Machine-learning estimates, not calculations

Calculations on a complex of substitutional F on the O site and C at a site normally held by Hf at nearest-neighbour separation in monoclinic HfO2 with ML-estimated HSE06 yield a binding energy (positive if they attract) (between neutral defects) of 2.18 eV.